Surrogate-model predictions for materials that may not exist (not first-principles results)

When rhombohedral La8As3PTe4 (space group R-3m) is calculated with ML-r2SCAN+rVV10, the plasma energy is 3.35 eV.